Properties predicted by machine learning for possibly hypothetical materials (not first-principles results)

Co(C4F6N8)(N3)2 in P-1 by ML-r2SCAN+rVV10 -> estimated hydrostatic deformation potential of the gap (dE_g/dlnV) 0.48 eV
BaTa2O4 in Pbcm by ML-r²SCAN -> estimated hydrostatic deformation potential of the gap (dE_g/dlnV) -2.38 eV
Li8IrRuO8 in Pma2 by ML-r²SCAN -> estimated hydrostatic deformation potential of the gap (dE_g/dlnV) 0.60 eV
H12IrRuC4I2Br2 in P-1 by ML-r2SCAN+rVV10 -> estimated hydrostatic deformation potential of the gap (dE_g/dlnV) 0.42 eV
thortveitite-type manganese pyroarsenate by ML-r²SCAN -> estimated hydrostatic deformation potential of the gap (dE_g/dlnV) 0.42 eV
Ag5SiO4(OH) in C2/m by ML-r²SCAN -> estimated hydrostatic deformation potential of the gap (dE_g/dlnV) -0.26 eV
Mn6VCoO10 in Cc by ML-r²SCAN -> estimated hydrostatic deformation potential of the gap (dE_g/dlnV) 2.62 eV
MgInSbSe in R3m by ML-r2SCAN+rVV10 -> estimated hydrostatic deformation potential of the gap (dE_g/dlnV) -1.89 eV